Surrogate-model predictions

Crystal; Space group; System; Functional; Result
A-lanthanum oxide; -; pair made of a K interstitial defect and an O interstitial (K_i–O_i); ML-predicted DFT-HSE06; association energy for K_i^• + O_i′′ ⇌ (K_i–O_i)′ (> 0 is attractive) 0.71 eV
wurtzite GaN; P63mc; Hf on Ga's site next to Mo on Ga's site; ML-estimated DFT-HSE06; association energy for neutral pair from neutral constituents (> 0 is attractive) 0.34 eV
CuAu-I ordered InGaAs2; P-4m2; Br on As's site next to Fe on In's site, an ordered alloy; ML-DFT-HSE06; association energy for neutral pair from neutral constituents (> 0 is attractive) 1.13 eV
wurtzite zinc oxide; -; pair made of a Sc substitutional on Zn and a N interstitial defect (Sc_Zn–N_i); estimated DFT-HSE06; association energy for n-type limit, EF = Ec (> 0 is attractive) 1.14 eV
IGZO; P2/m, #10; pair made of a Sc substitutional on Zn and a W substitutional on In (Sc_Zn–W_In), ordered alloy; surrogate DFT-HSE06; association energy for n-type limit, EF = Ec (> 0 is attractive) -0.19 eV
m-hafnium oxide; -; pair made of a B substitutional on Hf and a C substitutional on O (B_Hf–C_O); ML-DFT-HSE06; association energy for neutral pair from neutral constituents (> 0 is attractive) 4.86 eV
4H-silicon carbide; P63mc, #186; pair made of a Cl substitutional on C and a N substitutional on C (Cl_C–N_C); estimated DFT-HSE06; association energy for Cl_C′ + N_C^• + e⁻ ⇌ (Cl_C–N_C)′ (> 0 is attractive) 0.82 eV
2H-molybdenum disulfide; -; pair made of a F substitutional on S and a Ge substitutional on Mo (F_S–Ge_Mo); ML-estimated DFT-HSE06; association energy for neutral pair from neutral constituents (> 0 is attractive) 1.34 eV